formula, method, remark, work of interfacial separation per unit area [J m⁻²]
film of Rh(111) on B-terminated aluminium diboride-structured AlB2(0001), ML-r2SCAN+rVV10, this method failed a lab check, 4.64
Au(111) on NbSi2(0001) (C40 structure), ML-r2SCAN+rVV10, this method failed a lab check, 2.71